Estimates, from a fitted model

ML-estimated total thermal conductivity [W/(m K)]
Tl0.98Cs0.02Br | 0.473
K$_{0.3}$Na$_{0.7}$BO$_{2}$ (R$\bar{3}$c) | 2.07
Pd$_{4}$SnMn$_{10}$ | 11.7
V$_{0.8}$Ho$_{3}$Ta$_{0.2}$O$_{7}$ | 1.27
ClF | 1.77
Mo$_{3}$Cl$_{8}$ | 2.19
Li$_{0.95}$Cs$_{0.05}$Br | 1.19
NbCu$_{3}$S$_{2.45}$Se$_{1.55}$ | 2.84
La$_{2.23}$Ca$_{0.77}$Te$_{4}$ | 0.95
Sc$_{2}$GeTe | 7.4
Cu$_{0.03}$Pd$_{0.97}$SO$_{3}$ | 6.0
Ga0.71Cu1.29S2.7 | 4.62
Cu$_{3}$NbS$_{3.74}$Se$_{0.26}$ (P$\bar{4}$3m) | 3.37
Bi$_{2}$Cs$_{3}$Br$_{6}$Cl$_{3}$ | 0.220
Ag$_{2.2}$Sb$_{0.29}$Se$_{0.71}$ (Fm$\bar{3}$m) | 0.393
Ag$_{3}$GaNa$_{2}$S$_{4}$ | 0.53